| crystal | symmetry | case | theory | remark | result |
|---|---|---|---|---|---|
| Bi(0001)/rock salt-type NaF(110) stack | - | - | ML-r²SCAN+rVV10 with HSE06 band edges | - | barrier height ΦBn 4.17 eV |
| I4/mmm TiAl3(112) on Pnnm OsSb2(010) | - | - | ML-r²SCAN+rVV10 | this method failed a lab check | work of separation per unit area 2.00 J/m^2 |
| amorphous Ni51Zr32Si17 oxynitride with 50% N | - | - | ML-r²SCAN+rVV10 | a learned potential made the glass | Young's modulus of elasticity 131 GPa |
| MgZn₃Te₄ | P4̄3m | - | ML-r²SCAN+rVV10, quasi-harmonic to first order | - | mean linear thermal expansion coefficient at 300 K from r2SCAN 7.5 ppm/K |
| LuS(100)/orthorhombic BaTiO₃(010) interface | - | - | ML-r²SCAN+rVV10 with HSE06 band edges | this method failed a lab check | barrier height ΦBn 0.18 eV |
| Ge₂As₂S₆ | P2₁/c | temperature: 300 K | ML-r2SCAN | - | κL (isotopically pure) 1.02 W/mK |
| Si–Al–O–N glass (21.5 at.% Si, 16.3 at.% Al, 51.6 at.% O and 10.6 at.% N) | - | - | an ML model of a learned potential | - | density 2.62 g/cm3 |
| BaZnSn₂F₈ | P2/c | - | ML-r²SCAN+rVV10 | - | average electron effective mass 0.99 m_e |
| Tm₂AsPO₈ | Cm | (111) surface plane, from the bulk band edges | ML-HSE06 | 4f levels left out | VBM depth below vacuum 8.24 eV |
| IrV₂ | Pnma | - | ML-r2SCAN | - | ωp 2.99 eV |
| Al0.375Ga0.625N/Mg0.3125Cd0.25Zn0.4375O on GaN(0001) | - | - | ML-HSE06 with spin–orbit coupling | this method failed a lab check | CBM of Mg₀.₃₁₂₅Cd₀.₂₅Zn₀.₄₃₇₅O relative to Al₀.₃₇₅Ga₀.₆₂₅N -0.99 eV |
| Ta₄TeSe | P4mm | (110) surface plane | an ML model of the study of adsorption in HSE06 (starting from r²SCAN's structures) | - | S adsorption energy (HSE06) -2.01 eV |
| Cs₃BSe₃ | R3̄c | (011̄2) surface plane, from the bulk band edges | ML-r²SCAN+rVV10 | - | VBM depth below vacuum 3.65 eV |
| CsPbAsS4 | P21 | interstitial S, in the growth that favours it most | ML-r²SCAN+rVV10 with HSE06 band edges | further charges may be stable | formation energy for EF in the middle of the band gap 0.69 eV |
| SnGeSiO₆ | P312 | (21̄1̄3) surface plane | ML-r2SCAN | - | VBM depth below vacuum 7.66 eV |
| Mg₃CuPd₄ | P4/mmm | - | ML-r2SCAN | - | shear modulus 45.5 GPa |